Surrogate-model predictions

surrogate HSE06 gives Fe on Mo's site next to Ti on Mo's site in 2H-MoS2 (space group P63/mmc) (remark: shallow levels aren't counted) a -1/-2 thermodynamic level below the CBM of 0.7 eV.

estimated HSE06 gives N at an O site paired with an O_i interstitial in alpha-quartz SiO2 (space group P3221) (remark: shallow levels aren't counted) a charge transition level (0/-1) below the conduction band minimum of 4 eV.

surrogate HSE06 predicts that a complex of the Ta_Al substitutional defect and Ni substituting for Al at nearest-neighbour separation in α-Al2O3 (remark: shallow levels aren't counted) has a transition level below conduction band (+3/+2) of 7.96 eV.

ML-predicted DFT-HSE06 predicts that an interstitial vanadium atom paired with B-site Sn in hexagonal boron nitride (remark: shallow levels aren't counted) has a (-/0) charge transition level below the CBM of 0.55 eV.

ML-estimated HSE06 gives Cd at a Zn site next to a missing Te atom in zinc-blende ZnTe (remark: shallow levels aren't counted) a +2/0 thermodynamic level below the CBM of 1.34 eV.

surrogate HSE06 gives the nearest-neighbour pair of Sn at a site normally held by Hf and substitutional As on the Hf site in polar orthorhombic HfO2 (remark: shallow levels aren't counted) a distance of the -1/-3 level below the conduction band of 1.4 eV.

ML-estimated HSE06 predicts that Fe on Ga's site next to interstitial F in zinc-blende GaAs (remark: shallow levels aren't counted) has a +1/0 transition level relative to the CBM (downward) of 1.33 eV.

ML-predicted HSE06 gives a complex of Li at a Zn site and Re at a Zn site in wurtzite ZnO (remark: shallow levels aren't counted) a depth of the +1/0 level below the CBM of 0.13 eV.

ML-predicted HSE06 predicts that interstitial Co next to interstitial Fe in germanium (remark: shallow levels aren't counted) has a transition level below conduction band (+2/+1) of 0.6 eV.

surrogate HSE06 gives a Ga_O substitution next to a scandium atom occupying a silicon site in Si2N2O (space group Cmc21) (remark: shallow levels aren't counted) an energy of the -1/-2 transition below the conduction band bottom of 2.29 eV.

ML-estimated HSE06 gives the B_Sr-Na_Ti pair in tetragonal SrTiO3 (space group I4/mcm) (remark: shallow levels aren't counted) a E_C − ε(+1/0) of 2.93 eV.

ML-HSE06 gives Mn substituting for Ga and interstitial Mn on neighbouring sites in wurtzite GaN (space group P63mc) (remark: shallow levels aren't counted) a transition level below conduction band (0/-1) of 0.35 eV.

ML-HSE06 predicts that the Ga_Hf-Ge_Hf complex in HfZrO4 (space group Pc) (an ordered alloy) (remark: shallow levels aren't counted) has a transition level below conduction band (-1/-3) of 1.24 eV.